Surrogate-model predictions

- VB (010) [Cmcm] on a TiIr3 (100) [Pm-3m] substrate: ML-predicted r2SCAN+rVV10 work of separation W_sep 6.2 J/m²
- P42/mnm GeO2(100) on Fm-3m BaO(100): ML-predicted r2SCAN+rVV10 work of separation W_sep 0.5 J/m²